We used a machine-learned model to estimate what the named method would give for every value below; these are not calculations or measurements. Some random noise has been added.

Checked the estimated r2SCAN+rVV10 relaxed separation energy per unit area for Sr-terminated SrSnO3(010) covered first with 3.1 Mg atoms per square nanometre and then with Ru(0001) (remark: this method failed a lab check: a work of adhesion's change between two substrates) and got 1.6 J/m2.
The estimated r2SCAN number for the relaxed separation work (lower of the values for leaving the impurity on the film or on the substrate) of the interface between Al3Sc(111) and CaF2(111) containing an amount of Cl equivalent to 2/3 ML (remark: not checked against measurements) is 0.1 J/m2.
The relaxed separation work obtained with estimated r2SCAN+rVV10 for the Au(111)/Ta2Si(112) interface with an amount of Cl equivalent to 0.25 ML (remark: this method has passed no lab check, and failed one on pairs that react) is 0.9 J/m2.
The predicted relaxed work of separation (cost per unit area of detaching the film, with the impurity on the more favourable face) for a layer of Nb(110) on a substrate of BaF2(110) with C impurities at 6.0e14 cm⁻² sandwiched between them (remark: not checked against measurements), using estimated r2SCAN, is 0.5 J/m2.
Property: work of separation after relaxation; system: Ir(001) deposited over 3.1 atoms/nm² of N on β-gallia-type Al2O3(100) (remark: not checked against measurements); estimated r2SCAN value: about 0.3 J/m2.
We report the estimated r2SCAN+rVV10 work of separation after relaxation for an overlayer of Ni(001) on baddeleyite-type ZrO2(-111) with an amount of H equivalent to 0.12 ML at the buried interface (remark: this method failed a lab check: a work of adhesion's change between two substrates) as 1.4 J/m2.
Result for Cr(110) on Na2O(111) with a sheet density of 1.9e14 O atoms per cm² between them (remark: this method failed a lab check: a work of adhesion's change between two substrates), estimated r2SCAN+rVV10 level, relaxed interfacial work of separation: 0.5 J/m2.
Within the estimated r2SCAN approximation, the relaxed separation energy per unit area for Co(0001) on baddeleyite-type ZrO2(001) with 8.7 Cl atoms per square nanometre between them (remark: not checked against measurements) takes the value 0.2 J/m2.
According to estimated r2SCAN+rVV10, the work of separation (relaxed, with the impurity staying on whichever surface gives the lower energy) for an overlayer of TiAl(101) on Hf-terminated SrHfO3(010) with a sheet density of 6.5e14 C atoms per cm² at the buried interface (remark: this method failed a lab check: a work of adhesion's change between two substrates) equals about 1.8 J/m2.
Q: What is the estimated r2SCAN+rVV10 relaxed separation work (lower of the values for leaving the impurity on the film or on the substrate) for the Bi(0001)/tungsten carbide-type TaN(10-10) junction incorporating a sheet density of 7.9e14 S atoms per cm² (remark: this method has passed no lab check, and failed one on pairs that react)? A: 0.47 J/m2.
The entry for the Rh(111)/baddeleyite-type ZrO2(-111) stack with 11.3 atoms/nm² of Cl between the layers (remark: not checked against measurements) records the estimated r2SCAN separation energy per unit area (after relaxation, impurity kept on the side that minimizes the energy) as 0.3 J/m2.
